To the reader: each result here is what a machine-learned model estimates the named functional would give, not a calculation or measurement. Some random noise has been added.

Note that the surrogate HSE06 trap binding energy (last interstitial only, all species neutral, positive if trapped) for interstitial N held at a vacancy decorated with two Be on adjacent substitutional sites in germanium is 4.13 eV.
The value we adopt for the surrogate HSE06 interstitial-to-cluster binding energy of Ge (Fd-3m) containing the Co interstitial attached to a dopant-vacancy complex of composition Zn4V (remark: all defects neutral) is about 1.3 eV.
What does surrogate HSE06 give for the binding energy (separated minus paired, all defects neutral) of C occupying one Ge site paired with one Ta atom in an interstitial position at nearest-neighbour distance in SiGe? 0.29 eV.
Going by surrogate r2SCAN, the solute segregation energy (energy with the dopant at its preferred interface site less that with it in the semiconductor) for the Na interstitial at the interface of Si(110) with an overlayer of Ca5Ge3 (remark: an idealized interface) should be -1.0 eV.
The value we adopt for the surrogate r2SCAN+rVV10 work of separation (relaxed separated slabs minus the joined interface, per unit area, with the impurity on its preferred side) of the interface between Ru(0001) and HfO2(-111) (baddeleyite structure) containing 6.9 atoms of B per square nanometre (remark: this method failed a lab check: a work of adhesion's change between two substrates) is about 2.1 J/m2.
As for a pair of adjacent defects in In0.5Ga0.5As, with In and Ga in alternate (001) planes (the real alloy is mostly random) comprising Sb at a site normally held by As and Al substituting for Ga, the neutral complex binding energy with surrogate HSE06 comes out at about 0.4 eV.
The surrogate HSE06 prediction for the binding energy (drop in energy from two distant neutral defects to one neutral pair) of SnO2 containing Pt at a site normally held by Sn and the H_i defect as nearest neighbours is 2.43 eV.
The neutral binding energy (referenced to the two isolated neutral defects, positive if pairing is favoured) obtained with surrogate HSE06 for the Cd_Ge substitutional defect as a nearest neighbour of a single S interstitial in Ge is 1.0 eV.
System: substitutional N on the Te site as a nearest neighbour of Zr substituting for Zn in ZnTe (remark: all defects neutral); functional: surrogate HSE06; defect-defect binding energy: about 3.0 eV.
Within the surrogate r2SCAN+rVV10 approximation, the work of separation after relaxation for Au(001) in contact with rutile-type IrO2(100) across an interface containing N impurities at 5.9e14 cm⁻² (remark: this method has passed no lab check, and failed one on pairs that react) takes the value 0.3 J/m².
The short answer is that the surrogate r2SCAN segregation energy (final minus initial energy as the dopant leaves the semiconductor interior for the best interface site) for a single Ta interstitial at an interface site in the amorphous TiZrO4/Ge(001) stack (remark: an idealized interface; a learned potential made the glass) is about -6.4 eV.
Within the surrogate HSE06 approximation, the pair binding energy (energy of the isolated neutral defects minus that of the neutral pair) for Ru at a site normally held by C directly beside substitutional Cd in C (Fd-3m) takes the value about -0.24 eV.
Turning to a vacancy whose nearest neighbours include three S and one N in silicon, the surrogate HSE06 total association energy (energy released when the vacancy and all dopants come together, all species neutral) amounts to 10.9 eV.
Estimated relaxed work of separation (cost per unit area of detaching the film, with the impurity on the more favourable face) for the In(101)/SrO(001) (rock salt structure) junction incorporating H at a dose of 1.3e15 cm^-2 (remark: not checked against measurements) (surrogate r2SCAN): about 0.2 J/m².
The surrogate r2SCAN prediction for the bulk-to-interface segregation energy of the Ta interstitial at the Ge(001) face beneath a layer of La3Se4 (relaxed from COD 1537932) (remark: an idealized interface) is about -1.69 eV.
Going by surrogate HSE06, the pair binding energy for Pt at a site normally held by Mo and Sb occupying one S site on neighbouring sites in bulk 2H-MoS2 (remark: all defects neutral) should be 0.9 eV.
The surrogate HSE06 number for the neutral binding energy (referenced to the two isolated neutral defects, positive if pairing is favoured) of a pair of adjacent defects in germanium comprising substitutional Mn on the Ge site and Zn occupying one Ge site is 0.0 eV.
For the binding energy (cost of moving the two defects far apart, all species neutral) for substitutional In on the Ge site in the first coordination shell of substitutional Cr on the Si site in SiGe, ordered as zinc blende (the real alloy is random), the surrogate HSE06 value is about 0.2 eV.
